crystal  space group  method  transport spin polarization [%]
Co2NiGe2  Pmma  ML-DFT-r2SCAN  9